Estimates, from a fitted model

Columns: ML-estimated formation energy [eV atom⁻¹]; ML-estimated temperature of fusion [kelvin]
Te0.76S0.24 | -0.01 650
Nb2O | -1.4 2200
AgN2ClO3 | -0.19 400
cesium selenide | -1.3 920
GdTa2 | -0.01 2100
Co0.9Ni0.1S0.89 (Fm-3m) | -0.50 1400
KW5 (#87) | 0.19 2600
Y3Sb4F20 | -3.2 830
Y4Zr3O12 | -3.9 2600
Tb2Lu4Cu6O15 | -2.5 1900
K6FeMo3Cl20 | -1.6 760
Ba2Sb | -1.0 1500
K3BH6 | -0.36 760
TlBi3O5 | -1.2 1000
Cs3N | -0.11 570
Cd2O3 | -0.9 1300